Estimated by a model fitted to DFT

surrogate r2SCAN+rVV10 run on PrMg2(100) on top of Gd2BiO2(001) finished: ideal work of separation (W_sep) = 2.4 J m-2
surrogate r2SCAN+rVV10 run on P63mc Ru7B3(0001) on R-3 BiI3(0001) (remark: this method failed a lab check: work of separation) finished: ideal work of separation (W_sep) = 1.34 J m-2
surrogate r2SCAN+rVV10 run on CsBr(100) on top of ThS2(100) finished: ideal work of separation (W_sep) = 0.74 J m-2
surrogate r2SCAN+rVV10 run on Pm-3m ErMg(110) on Fm-3m DyH2(111) finished: ideal work of separation (W_sep) = 1.58 J m-2
surrogate r2SCAN+rVV10 run on Ag(001) on a rock salt-type LiCl(001) substrate (remark: this method failed a lab check: a work of adhesion's change between two substrates) finished: separation work = 0.38 J m-2
surrogate r2SCAN+rVV10 run on CuCrO2(1-102) on top of cubic CdS(110) finished: ideal work of separation (W_sep) = 0.69 J m-2
surrogate r2SCAN+rVV10 run on LaZn5(0001) on top of CoPt(001) finished: ideal work of separation (W_sep) = 4.08 J m-2
surrogate r2SCAN+rVV10 run on FePt(101) on top of GaP(100) (remark: this method failed a lab check: work of separation) finished: ideal work of separation (W_sep) = 2.44 J m-2
surrogate r2SCAN+rVV10 run on ZrMo2(100) on top of ScPt3(110) finished: ideal work of separation (W_sep) = 5.36 J m-2
surrogate r2SCAN+rVV10 run on Cu2GeSe3(010) on top of CuInS2(110) finished: ideal work of separation (W_sep) = 1.19 J m-2
surrogate r2SCAN+rVV10 run on fcc Co(100) on top of NbAs(001) finished: ideal work of separation (W_sep) = 4.69 J m-2
surrogate r2SCAN+rVV10 run on Ag2BaSnS4(100) on top of BaMg2Bi2(0001) finished: ideal work of separation (W_sep) = 0.59 J m-2
surrogate r2SCAN+rVV10 run on PaAs(100) on top of HfTe3(001) finished: ideal work of separation (W_sep) = 1.1 J m-2
surrogate r2SCAN+rVV10 run on Al(100) on top of KCl(100) (remark: this method failed a lab check: work of separation) finished: ideal work of separation (W_sep) = 0.24 J m-2
surrogate r2SCAN+rVV10 run on P4/mcc NbTe4(100) on Fm-3m TiN(100) finished: ideal work of separation (W_sep) = 0.88 J m-2
surrogate r2SCAN+rVV10 run on Fm-3m GeTe(100) on I41/amd Mg2NF(001) finished: ideal work of separation (W_sep) = 1.01 J m-2
surrogate r2SCAN+rVV10 run on Ce(001) on a rock salt-type HfC(110) substrate (remark: this method has passed no lab check, and failed one on pairs that react) finished: separation work = 3.95 J m-2
surrogate r2SCAN+rVV10 run on Mg(10-10) on top of AuSn(10-11) finished: ideal work of separation (W_sep) = 1.92 J m-2
surrogate r2SCAN+rVV10 run on HfC(100) on top of RbLaSe2(10-14) (remark: this method failed a lab check: work of separation) finished: ideal work of separation (W_sep) = 0.61 J m-2
surrogate r2SCAN+rVV10 run on SrGa4(112) on top of ZrIr3(100) finished: ideal work of separation (W_sep) = 4.1 J m-2
surrogate r2SCAN+rVV10 run on P4/mmm NbRu(110) on Fm-3m SrF2(111) (remark: this method failed a lab check: work of separation) finished: ideal work of separation (W_sep) = 1.09 J m-2
surrogate r2SCAN+rVV10 run on ε-GaSe(0001) on top of AgAlS2(110) finished: ideal work of separation (W_sep) = 0.22 J m-2
surrogate r2SCAN+rVV10 run on PtTe(0001) on top of Ba2ZrS4(001) (remark: this method failed a lab check: work of separation) finished: ideal work of separation (W_sep) = 0.44 J m-2
surrogate r2SCAN+rVV10 run on V3S(100) on top of WB(001) finished: ideal work of separation (W_sep) = 3.8 J m-2